{"formula": "Pd(111) on Ti-ended Ti3AlC2(0001) (312 MAX structure)", "xc": "ML-r2SCAN+rVV10", "remark": "this method failed a lab check", "interfacial work of separation [J/m^2]": 5.63}
{"formula": "nickel (001) coating on scheelite-structured calcium tungstate (112)", "xc": "ML-r2SCAN+rVV10", "remark": "this method failed a lab check", "interfacial work of separation [J/m^2]": 1.05}
{"formula": "Cu3Au (111) coating on titanium dioxide (101) (rutile type)", "xc": "ML-r2SCAN+rVV10", "remark": "this method failed a lab check", "interfacial work of separation [J/m^2]": 0.91}
{"formula": "CuAu(101) on Sr-ended SrZrO3(010) (orthorhombic perovskite structure)", "xc": "ML-r2SCAN+rVV10", "remark": "this method failed a lab check", "interfacial work of separation [J/m^2]": 0.90}